Rough figures, taken from calculations and perturbed at random

compound, space group, system, functional, remark, result
alpha-alumina, -, zinc–gallium defect pair (ZnAl–GaAl), approximate HSE06, some electrons of Ga_Al–Zn_Al(-3) may be the host's own; some electrons of Ga_Al(-2) may be the host's own, pairing energy (positive = bound) for (Ga_{Al}-Zn_{Al})^3- from Ga_{Al}^2- + Zn_{Al}^- -0.44 eV
4H-silicon carbide, -, oxygen–magnesium defect pair (OC–MgSi), approximate HSE06, -, (+/0) defect level above the top of the valence band 0.88 eV
beta-silicon nitride, -, vacancy–carbon defect pair (VN–CSi), approximate HSE06, C_Si–v_N can rearrange into a lower defect, pairing energy (positive = bound) for (C_{Si}-Va_{N})^3+ from C_{Si}^0 + Va_{N}^3+ 3.4 eV
wurtzite AlN, P63mc, Ga on Al's site next to Zr on Al's site, approximate HSE06, -, (+/0) defect level above the top of the valence band 4.66 eV
diamond cubic silicon, "Fd-3m, cubic", silicon–antimony defect pair (Si_{i}–Sb_{Si}), approximate HSE06, -, pairing energy (positive = bound) for (Sb_{Si}-Si_{i})^3+ from Sb_{Si}^+ + Si_{i}^2+ -0.88 eV
antiferrodistortive strontium titanate, -, scandium–magnesium defect pair (ScTi–MgTi), approximate HSE06, "sensitive to the host's soft mode; the perfect host can distort, which the reference lacks; Mg_Ti–Sc_Ti(0) has rearranged away from the named sites; the host may rearrange around Mg_Ti–Sc_Ti(0); the host may rearrange around Mg_Ti(0)", pairing energy (positive = bound) for Fermi level at the host's own trapped hole's level -0.12 eV
zinc-blende indium phosphide, "F-43m, cubic", "chlorine diffusing interstitially, 1+ charge state", approximate r²SCAN, -, 3D migration barrier 1.13 eV
c-indium oxide, -, tungsten–gallium defect pair (WIn–GaIn), approximate HSE06, -, pairing energy (positive = bound) for Fermi energy at mid-gap 0.22 eV